Values estimated by a neural network for known or invented materials (not calculations)

formula & symmetry & functional & result \\
\hline
GaIn$_{15}$AlSr$_{10}$Ba & Cm, no. 8 & ML-r2SCAN & Poisson ratio 0.25 \\
PdRb$_2$F$_2$Cl$_2$ & Ama2, no. 40 & ML-HSE06 & predicted band gap with spin-orbit coupling 3.4 eV \\